Estimates, from a fitted model

Table. ML-estimated bulk modulus [gigapascals].
PtH 215
Pd0.95Rh0.05 193
Rh₇C₃ 249
Cr₄Se₅ 60
ZrW₃O₈ 231
Ba₀.₈₅In₀.₁₅LaFeCuO₅.₄₉ 117
Ta0.81CoSb0.94Y0.06 (F-43m) 158
Ga0.43Fe0.57O2H 151
Mg₃Br₂O₈ 50
Nd₂CaV₂HO₉ (P2₁/m, monoclinic) 100
BMn0.81Ga0.19O3 158
RbLiPbBr₄ 12.1
GeCl3 8.7
Mn(NiO₂)₂ 175
P₀.₉Pt₀.₁ 74
Ca(IB3)2 69
EuSn6 (Pm-3m) 47.3
K₃Er₂F₉ 41.5
Nd1.05Te0.95S0.05 61
Cs₆KDy₃Cl₁₆ 16.8
Sn₀.₀₄₀₈Cr₁.₉₉₉₂Se₃ 62
SrZr₀.₉₆V₀.₀₄O₃ 152
BiO 72
TlGa₃ 48.3
PO2 25.5
Zn₂FeSe₃ 55
O₉Ta₂Zn₄ 152
Rb3FeO3 40.5
Sc₄SbSe₄ 60
Fe₀.₉₇Mn₀.₀₃ 156
PdN2 127
Li₃Zn₃Sn₃Sb₇ 41.5